Surrogate-model predictions

According to ML-predicted r2SCAN+rVV10, Pnma Ir3Si4(100) on C2/m Y2Si2O7(110) (remark: this method failed a lab check: work of separation) has a work of interfacial separation of 1.3 J m-2.

At the ML-predicted r2SCAN+rVV10 level, Pt₂Te₃(0001) deposited on LaSF(001) (remark: this method failed a lab check: work of separation) shows a work of interfacial separation of 0.33 J m-2.